Properties predicted by machine learning for known or invented materials (not simulated directly):

[ML-DFT-r2SCAN] Sr2CuO6H6 (No. 14): hole effective mass mh* = 17.1 mₑ
[ML-DFT-HSE06] BFeAs2 (No. 4), Fe self-interstitial (Fe_i) (remark: further charges may be stable): (+/0) donor level above the valence band = 0.68 eV
[ML-DFT-r2SCAN] Cu3Ni12Mn(114) surface (No. 123): ΔE_H2O* (r2SCAN) = -0.55 eV
[ML-r2SCAN+rVV10] Mg2AgTlS4 (No. 31), neutral missing Ag atom (V_Ag), Ag-rich growth conditions: energy of formation = 1.68 eV
[ML-DFT-r2SCAN] amorphous Al2O3 covered by HfSn, with 7 O/nm² at the interface (remark: a learned potential made the glass): work of separation W_sep without relaxation = 2.64 J/m^2
[ML-DFT-r2SCAN] Re (P63/mmc), dilute Nb solute: solution enthalpy referenced to the pure solute element = -0.19 eV
[ML-DFT-r2SCAN] TcIrMg2O6 (No. 7): bulk modulus B = 200 GPa
[ML-DFT-HSE06] Ta2BaKO6F(103) surface (No. 71), from the bulk band edges: ionization potential = 7.18 eV
[ML-DFT-r2SCAN] Pd2IrMg3 (No. 123): ħω_p = 5.45 eV
[ML-r2SCAN+rVV10] melt-quenched amorphous La0.47W0.37Sn0.16O2.135 (remark: a learned potential made the glass): Young's modulus E = 64 GPa
[ML-r2SCAN+rVV10, quasi-harmonic to first order] ZrY4P5 (No. 139): r²SCAN orientation-averaged coefficient of linear thermal expansion at 300 K = 8.7 ×10⁻⁶ K⁻¹
[ML-DFT-r2SCAN] MnTa3Mo2Si2 (C2): ΔEf = -0.40 eV atom⁻¹